Surrogate-model predictions

{"formula": "HfZrO4", "sg": "Pc", "case": "Cu_Zr-Cu_i complex, an ordered alloy", "xc": "ML-HSE06", "remark": "shallow levels aren't counted", "ε(-1/-2) referenced to the valence band edge [eV]": 3.21}
{"formula": "zinc-blende CdTe", "case": "Ti on the Cd site next to interstitial N", "xc": "estimated HSE06", "binding energy (positive if they attract) (Fermi level at mid-gap) [eV]": 1.23}
{"formula": "monoclinic HfO2", "case": "P_Hf-Re_Hf complex", "xc": "ML-HSE06", "remark": "shallow levels aren't counted", "-3/-4 charge-state transition energy above the VBM [eV]": 5.3}
{"formula": "GaP", "sg": "F-43m", "case": "S interstitial with charge +1, zinc-blende", "xc": "ML-estimated r2SCAN", "diffusion barrier [eV]": 1.18}
{"formula": "bixbyite In2O3", "case": "interstitial Co next to interstitial O", "xc": "surrogate HSE06", "energy released by the reaction Co_i(+2) + O_i(0) → Co_i–O_i(+2) [eV]": 0.44}
{"formula": "rutile TiO2", "sg": "P42/mnm", "case": "iron replacing a titanium atom paired with substitutional magnesium on the titanium sublattice", "xc": "ML-estimated HSE06", "binding energy in the neutral charge state [eV]": 0.61}
{"formula": "diamond cubic Si", "sg": "Fd-3m", "case": "F on Si's site next to interstitial vanadium (V, which isn't a vacancy)", "xc": "ML-HSE", "remark": "shallow levels aren't counted", "charge-state transition level (0/−) referenced to the VBM [eV]": 1.12}
{"formula": "GaN", "sg": "P63mc", "case": "+2 state of the Cr interstitial, wurtzite", "xc": "estimated r2SCAN", "migration enthalpy [eV]": 1.46}
{"formula": "monoclinic ZrO2", "sg": "P21/c", "case": "single Co interstitial as a nearest neighbour of substitutional Sr on the Zr site", "xc": "ML-estimated HSE06", "binding energy evaluated at the host's own trapped hole's level [eV]": 0.09}
{"formula": "wurtzite ZnO", "sg": "P63mc", "case": "Zn_i defect and F at a site normally held by O side by side", "xc": "ML-HSE06", "binding energy (positive if they attract) (Fermi level at the conduction band's bottom) [eV]": -0.36}
{"formula": "θ-Al2O3", "case": "N-on-O substitution adjacent to Re on the Al sublattice", "xc": "ML-estimated HSE06", "pair binding energy (N_O(+1) + Re_Al(+2) → N_O–Re_Al(+3)) [eV]": -0.89}
{"formula": "4H-SiC", "case": "In occupying one C site in the first coordination shell of the N-on-Si substitution", "xc": "ML-estimated HSE06", "remark": "shallow levels aren't counted", "location of ε(+2/+1) above the valence band edge [eV]": 0.44}